Surrogate-model predictions

Q: What does ML-predicted HSE06 give for substitutional C on the S sublattice next to a Lu_W substitution in 2H-WS2 (P63/mmc)?
A: The binding energy associated with C_S(-1) + Lu_W(-1) → C_S–Lu_W(-2) is -0.47 eV.

Q: What does ML-estimated HSE06 give for the Pt_Ge-F_i complex in diamond-cubic Ge (Fd-3m)?
A: The charge-conserving binding energy for Pt_Ge(+1) + F_i(-1) → Pt_Ge–F_i(0) is 0.65 eV.

Q: What does surrogate HSE06 give for Ca on La's site next to Hf on Al's site in rhombohedral LaAlO3 (R-3c)?
A: The binding energy with pair and constituents neutral is 5.35 eV.

Task: estimate the estimated HSE06 result for the 1NN complex of Au at a site normally held by C with an extra C atom between lattice sites in diamond (C) (remark: shallow levels aren't counted).
Answer: +1/0 level, VBM-referenced 1.78 eV

Task: estimate the ML-estimated HSE06 result for Na at a site normally held by Ti and the Ti monovacancy on neighbouring sites in rutile TiO2 (P42/mnm) (remark: shallow levels aren't counted).
Answer: -5/-7 level relative to the VBM 1.33 eV

Task: estimate the ML-HSE06 result for S substituting for O as a nearest neighbour of one Sc atom in place of a host Zr atom in monoclinic ZrO2.
Answer: binding energy of the complex formed via S_O(0) + Sc_Zr(-1) → S_O–Sc_Zr(-1) 0.28 eV

Task: estimate the ML-predicted HSE06 result for the Ga monovacancy in the first coordination shell of a vacancy on the Ga sublattice in wurtzite GaN (P63mc) (remark: shallow levels aren't counted).
Answer: transition level for 0/-1 relative to the VBM 1.6 eV

Task: estimate the ML-estimated HSE06 result for the C_P-In_i complex in zinc-blende InP (F-43m).
Answer: binding energy (positive if they attract) (C_P(-1) + In_i(+1) → C_P–In_i(0)) 0.87 eV